Estimates, from a fitted model

Table. ML-estimated band gap [electronvolts].
AlSb₂Se₄ is 1.2
CdNa₂SiS₄ is 3.3
Ca₄.₉₉Pb₀.₀₁P₃O₁₂F is 7.5
RbTb2AgSe4 is 1.8
Zn₂.₁Mg₀.₉As₂ is 1.0
BaSe₀.₀₄S₀.₉₆ is 3.7
KO₀.₈₇F₀.₁₃ is 3.6
Cd₀.₅₈Hg₀.₄₂Se is 0.76
Ba₃PAs is 1.0
NaAsP2S6 is 2.5
orthorhombic SmPSe₂O₈ (#39) is 5.2
Bi2Se2S is 0.40
Ag₃Nb₂NaS₅ is 1.2
Ga₂Cd₂HN₃ is 1.9
Ru₃Co₂O₈ is 0.63
Li₂.₈₅K₀.₁₅Bi is 0.60